C5H5BrHfN3O2 (space group P2_1/c) | ML-r2SCAN+rVV10 | band gap pressure coefficient: -35 meV/GPa
La2SiO5 (space group C2/c) | ML-DFT-r2SCAN | high-frequency edge of the phonon DOS: 999 cm^-1